formula; space group; case; theory; remark; result
V3SnN; Cmcm; (010) surface; ML-RPBE; -; Cl adsorption energy (RPBE) -1.55 eV
Ni-Al compound Ni7Al3; C2/m; -; ML-r2SCAN meta-GGA; -; rigidity modulus 93 GPa
La5Tl2Sb4As3; R3m; -; ML-r2SCAN meta-GGA; -; rigidity modulus 28.1 GPa
CaYMnNbO6; Pc; -; ML-r2SCAN meta-GGA; -; effective mass (holes) 13.1 m₀
Ce-Sc-In-Ni compound CeScIn4Ni4; I-4m2; -; ML-r2SCAN+rVV10; -; formation energy from the elements -0.37 eV per atom
Ag3PS4; Pmn2_1; sulfur-site oxygen, in the growth that favours it most; ML-r2SCAN with HSE06 band edges; further charges may be stable; ΔHf (EF = E_VBM + Eg/2) 0.45 eV
scandium rhodium silver antimonide Sc3Rh4Ag2Sb2; Immm; -; ML-r2SCAN meta-GGA; -; formation energy from the elements -0.68 eV per atom
K(110) coating on anti-CdI2-structured Ta2C(01−11); -; -; ML-r2SCAN+rVV10; this method failed a lab check; W_sep 0.92 J/m²